La2S3 (lanthanum sulfide) (#166), (0001) slab by ML-r2SCAN+D4 → E_vac − E_VBM 7.09 eV
InF3 (indium fluoride) (#62), (010) slab by ML-r²SCAN → E_vac − E_VBM 9.96 eV
BeF2 (beryllium fluoride) (#2), (010) slab by ML-r2SCAN+rVV10 → E_vac − E_VBM 10.00 eV
LiBa4B3N6 (Im-3m), (100) surface by ML-r²SCAN → E_vac − E_VBM 2.03 eV